Learned estimates of DFT results.

ML-r²SCAN+rVV10 run on In15GeBi4 (P4/mmm) finished: interband ε2 (2 eV) = 22.9
ML-r2SCAN run on SrPdIr3 (I4mm) finished: interband ε2 (2 eV) = 27.8
ML-r²SCAN+rVV10 run on VTi3S4 (P-1) finished: interband ε2 (2 eV) = 14.1
ML-r2SCAN run on MoSi (P213) finished: interband ε2 (2 eV) = 14.0
ML-r2SCAN run on Y4In8Ge3P2Rh2 (P1) finished: interband ε2 (2 eV) = 24.0
ML-r2SCAN run on ordered BaGa0.25Al0.75 (Pmm2) finished: interband ε2 (2 eV) = 12.6
ML-r2SCAN run on YZn3Ga12Si2Ni (P3m1) finished: interband ε2 (2 eV) = 34.5
ML-r2SCAN run on Ge5Al2Ga2 (P-1) finished: interband ε2 (2 eV) = 21.0
ML-r2SCAN run on ZrPd4Gd2As3 (P-4m2) finished: interband ε2 (2 eV) = 16.9
ML-r2SCAN run on Sn6CuAl12Mg20 (P1) finished: interband ε2 (2 eV) = 30.6
ML-r2SCAN run on Pt2Au2Ga3 (C2/m) finished: interband ε2 (2 eV) = 18.5
ML-r²SCAN+rVV10 run on Ni3Y2PrSb4 (P6/m) finished: interband ε2 (2 eV) = 15.8